Surrogate-model predictions

HfO2 [P21/c], Cu in interstitial configuration, q = 0, monoclinic by ML-estimated HSE06 => migration barrier 1.94 eV
germanium, I_Ge with a neighbouring V_Ge in charge state +2 by ML-predicted HSE06 => migration barrier 1.62 eV